Learned estimates of DFT results for materials that may not exist (not simulated directly)

GaSe monolayer on a W(111) electrode / ML-r²SCAN+rVV10 / unrelaxed W_sep 3.66 J m-2
MnLiP3O9 (space group P212121) / ML-r²SCAN+U / estimated bandgap 4.82 eV
P21/m HfTe3(10-1) on Pm-3m SrTiO3(110) / ML-r²SCAN+rVV10 with HSE06 band edges (remark: this method failed a lab check) / n-type Schottky barrier height 0.33 eV
Al2V5 (space group R-3m) / ML-r²SCAN / bulk modulus 132 GPa
AlLiAs4 (space group F222) / ML-r²SCAN / electronic part of the relative permittivity (εel) 9.9
W3Ti/a-SiO2 / ML-r²SCAN (remark: a learned potential made the glass) / rigid work of separation 2.50 J m-2
WPaCsO6 (space group Imma) / ML-r²SCAN+rVV10, quasi-harmonic to first order / mean linear thermal expansion coefficient at 300 K from r2SCAN 5.4 ppm/°C
BiOCl monolayer on a Tl(10-10) electrode / ML-r²SCAN+rVV10 / unrelaxed W_sep 0.30 J m-2
RuLu2 (space group I4/mcm) / ML-r²SCAN / ρ(300 K) 40.2 μΩ-cm
WNbAlMgN4 (space group Pmma), (011) surface plane / ML-r²SCAN / E_surf 2.62 J m-2
Ni9Cr5Mg60B6 (space group Fm-3m) / ML-r²SCAN / ωp 2.22 eV
Al6IrGe2 (space group P-62m) / ML-r²SCAN / ωp 5.01 eV
Mn8Gd7O26 (space group P1) / ML-r²SCAN+U / average electron effective mass 2.36 mₑ
BiV2AlBeCaO10 (space group P1) / ML-r²SCAN+U / modulus of rigidity (G) 42.5 GPa
WTmO4Br (space group P-1), (112) surface plane, from the bulk band edges / ML-r²SCAN (remark: 4f levels left out) / valence band maximum below the vacuum level 7.38 eV
NaH3Se5O3S (space group P-1), Na migration by the vacancy mechanism, charge: 1, path: the easiest / ML-r²SCAN on a learned potential's paths / activation barrier for hopping 0.61 eV